Wherever a method is named below, the value is a machine-learned estimate of what it would give, not a calculation or measurement. Some random noise has been added.

The binding energy of the complex (positive means attraction) for neutral pair from neutral constituents for the Sn_Si-V_Si complex in sinoite (disilicon dinitride oxide), according to surrogate HSE06, is 3.10 eV.
Surrogate HSE06 puts the complex binding energy (sum of the two neutral formation energies minus that of the neutral pair) for a single aluminum adatom in the first coordination shell of a single germanium atom replacing W in ML WSe2 at about 3.2 eV.
Entry for O-site F complexed with O-site Se in anatase titanium dioxide (I4₁/amd, no. 141): surrogate HSE06 E_bind (energy cost of separating the pair) for neutral pair from neutral constituents = 0.12 eV.
Turning to phosphorus occupying one Mo site adjacent to an extra gold atom on the monolayer in ML MoTe2, the surrogate HSE06 pair binding energy (energy of the isolated neutral defects minus that of the neutral pair) amounts to 2.4 eV.
Entry for interstitial Au adjacent to a vacancy on the Se sublattice (Au_{i}–V_{Se}) in 2H-tungsten diselenide (P63/mmc): surrogate HSE06 binding energy of the complex (neutral pair from neutral constituents, positive means attraction) = 2.68 eV.
We consider the H–Au complex (H$_{\mathrm{i}}$–Au$_{\mathrm{i}}$) in zinc-blende carborundum, for which the surrogate HSE06 binding energy E$_{b}$ for neutral pair from neutral constituents (energy cost of separating the pair) is 2.49 eV.
Next is a defect pair of interstitial gold and nitrogen incorporated on the oxygen sublattice (Au_i–N_O) in hafnium dioxide (HfO2) (Pca2_1), where surrogate HSE06 puts the pair binding energy for neutral defects (energy cost of separating the pair) at about 1.54 eV.
For Cl<sub>Te</sub>–C<sub>i</sub> in cadmium(II) telluride, the binding energy (positive if they attract) (between neutral defects) expected from surrogate HSE06 is 1.7 eV.
For reference, the surrogate HSE06 binding energy (neutral defects, positive = bound) for a beryllium–chlorine defect pair ($\mathrm{Be_{In}}$–$\mathrm{Cl_{i}}$) in CuAu-type GaInAs$_{2}$ (ordered alloy) is 0.6 eV.
Evaluating the binding energy for neutral pair from neutral constituents (> 0 is attractive) for a Zr–F defect pair (Zr(Ti)–F(O)) in antiferrodistortive O3SrTi with surrogate HSE06 gives about 0.67 eV.
